A fitted model's guesses (not first-principles results):

| formula | symmetry | theory | IP [eV] |
|---|---|---|---|
| (100)-oriented K2ZnF4 surface | Cmce | ML-r2SCAN+U+rVV10 | 6.01 |